Estimated by a model fitted to DFT

cubic ZrO2(111)/PrCuS2(001) / surrogate r²SCAN+rVV10 / work of separation 0.91 J/m²
P-3m1 SnSe<sub>2</sub>(0001) on an I4<sub>1</sub>/amd BaCu<sub>2</sub>O<sub>2</sub>(100) substrate / surrogate r²SCAN+rVV10 / work of separation 0.69 J/m²
Pm-3m LaMg(100) on Pm-3m FeCo(110) / surrogate r²SCAN+rVV10 / work of separation 3 J/m²
P4/mmm FePt(001) on Pnma YScO3(100) / surrogate r²SCAN+rVV10 (remark: this method failed a lab check: work of separation) / work of separation 2.11 J/m²
Ag(111) on a C-terminated Ti<sub>3</sub>AlC(001) substrate / surrogate r²SCAN+rVV10 (remark: this method has passed no lab check, and failed one on pairs that react) / work of separation 2.06 J/m²
Fm-3m Co<sub>2</sub>MnGe(110) on a Pnma SrZnO<sub>2</sub>(100) substrate / surrogate r²SCAN+rVV10 (remark: this method failed a lab check: work of separation) / work of separation 1.32 J/m²
P3<sub>1</sub>12 V<sub>6</sub>C<sub>5</sub>(0001) on a Cmce P(010) substrate / surrogate r²SCAN+rVV10 (remark: this method failed a lab check: work of separation) / work of separation 1.85 J/m²
Fm-3m GdSb(100) on a Fm-3m Ni(111) substrate / surrogate r²SCAN+rVV10 / work of separation 2.59 J/m²
Fm-3m NiSi<sub>2</sub>(110) on a Pm-3m ZrRh<sub>3</sub>(100) substrate / surrogate r²SCAN+rVV10 / work of separation 4.46 J/m²
Pmn2<sub>1</sub> Cu<sub>3</sub>PSe<sub>4</sub>(010) on a R-3m KLaS<sub>2</sub>(10-14) substrate / surrogate r²SCAN+rVV10 / work of separation 0.43 J/m²
C2/m Gd<sub>3</sub>BiO<sub>3</sub>(100) on a Fm-3m Li<sub>2</sub>Te(111) substrate / surrogate r²SCAN+rVV10 / work of separation 0.47 J/m²
P4/nmm PrOBr(001) on a Pna2<sub>1</sub> ZnCl<sub>2</sub>(100) substrate / surrogate r²SCAN+rVV10 / work of separation 0.3 J/m²
Pm-3m TiRu(110) on an I4/mmm VNi<sub>3</sub>(112) substrate / surrogate r²SCAN+rVV10 / work of separation 5.16 J/m²
R-3m Bi(01-12) on a F-43m DyNiSb(110) substrate / surrogate r²SCAN+rVV10 (remark: this method failed a lab check: work of separation) / work of separation 1.2 J/m²
I4/mmm La<sub>2</sub>BiO<sub>2</sub>(103) on a Pm-3m MgAu(111) substrate / surrogate r²SCAN+rVV10 / work of separation 1.26 J/m²
P4/mbm Nb<sub>3</sub>Si<sub>2</sub>(110) on an I4/mmm TiH<sub>2</sub>(101) substrate / surrogate r²SCAN+rVV10 / work of separation 2.79 J/m²
Pnma GdScO<sub>3</sub>(100) on a F-43m AlP(110) substrate / surrogate r²SCAN+rVV10 / work of separation 2.02 J/m²
Pm-3m SrHg(111) on a P4/mcc NbTe<sub>4</sub>(100) substrate / surrogate r²SCAN+rVV10 / work of separation 1.81 J/m²
P63mc ZnS(0001)A on P-3m1 Nd2O3(0001) / surrogate r²SCAN+rVV10 / work of separation 0.96 J/m²
P6<sub>3</sub>/mmc Hf(10-10) on a P6/mmm YSi<sub>2</sub>(11-20) substrate / surrogate r²SCAN+rVV10 / work of separation 2.9 J/m²
I4/mmm SrGa4(112) on Fm-3m BaF2(110) / surrogate r²SCAN+rVV10 (remark: this method failed a lab check: work of separation) / work of separation 0.62 J/m²
P4<sub>2</sub>/mnm IrO<sub>2</sub>(110) on a F-43m ZrCoBi(100) substrate / surrogate r²SCAN+rVV10 (remark: this method failed a lab check: work of separation) / work of separation 3.38 J/m²
Pnnm Ti<sub>2</sub>Se(110) on a P2<sub>1</sub>/m MoTe<sub>2</sub>(001) substrate / surrogate r²SCAN+rVV10 / work of separation 1.93 J/m²
Im-3m V(110) on a Pnma FeB(110) substrate / surrogate r²SCAN+rVV10 / work of separation 5.27 J/m²
I4/mmm K<sub>2</sub>UO<sub>4</sub>(001) on a Fm-3m AgCl(100) substrate / surrogate r²SCAN+rVV10 / work of separation 0.41 J/m²
Pm-3m ZrRh<sub>3</sub>(111) on a Pnna BiTaO<sub>4</sub>(010) substrate / surrogate r²SCAN+rVV10 (remark: this method failed a lab check: work of separation) / work of separation 1.67 J/m²
P6<sub>3</sub>/mmc Ru(10-10) on a R-3m Bi(01-12) substrate / surrogate r²SCAN+rVV10 / work of separation 2.83 J/m²
P4/mbm Hf3Ge2(111) on C2/m As2Te3(100) / surrogate r²SCAN+rVV10 (remark: this method failed a lab check: work of separation) / work of separation 2.34 J/m²
I4<sub>1</sub>/amd Sn(100) on a Fm-3m Ag(100) substrate / surrogate r²SCAN+rVV10 / work of separation 1.62 J/m²
Pnma PtGe(001) on a R-3m B<sub>13</sub>C<sub>2</sub>(01-15) substrate / surrogate r²SCAN+rVV10 / work of separation 2.28 J/m²
P63/mcm Zr5Si3(10-10) on Immm K2PtS2(001) / surrogate r²SCAN+rVV10 (remark: this method failed a lab check: work of separation) / work of separation 0.43 J/m²
Pm-3m YPd<sub>3</sub>(111) on a P-3m1 Pr<sub>2</sub>O<sub>2</sub>S(0001) substrate / surrogate r²SCAN+rVV10 (remark: this method failed a lab check: work of separation) / work of separation 1.33 J/m²